Calculated results with some random noise added

crystal  space group  case  method  remark  result
alpha-alumina  R-3c, No. 167  oxygen-oxygen pair (O_i–O_i)  approximate DFT-HSE06  -  (-2/0) thermodynamic transition level above the valence band edge 3.78 eV
gallium oxide  C2/m, No. 12  Ta_i migration, β-phase, q=+3  approximate DFT-HSE06  In r2SCAN a form with the displaced host atom further from the guest, or the host further rearranged, lies up to 0.5 eV below the lowest compact form  migration energy along [0 0 1] 1.42 eV
calcium fluoride  Fm-3m, No. 225  Ga_i migration, fluorite-type, q=+1  approximate DFT-r2SCAN  -  ΔEm for 3D migration 1.73 eV
zinc-blende InP  F-43m  P on In's site next to Si on In's site  approximate DFT-HSE06  -  complex binding energy (P_In⁰ + Si_In⁺¹ -> (P_In–Si_In)⁺¹, positive if bound) 0.88 eV
alpha-gallium nitride  -  fluorine-sulfur pair (F_N–S_N)  approximate DFT-HSE06  -  complex binding energy (F_N⁺² + S_N⁺¹ -> (F_N–S_N)⁺³, positive if bound) -0.76 eV
cubic BAs  F-43m  vacancy of B next to interstitial H  approximate DFT-HSE06  -  (-2/-1) thermodynamic transition level below the conduction band edge 0.77 eV
diamond cubic silicon  -  indium-zinc pair (In_Si–Zn_Si)  approximate DFT-HSE06  -  complex binding energy (In_Si⁰ + Zn_Si⁰ -> (In_Si–Zn_Si)⁰, positive if bound) 1.23 eV
monoclinic hafnium oxide  P21/c, No. 14  calcium-zirconium pair (Ca_Hf–Zr_Hf)  approximate DFT-HSE06  the host may rearrange around Ca_Hf–Zr_Hf(0)  (-2/0) thermodynamic transition level above the valence band edge 1.6 eV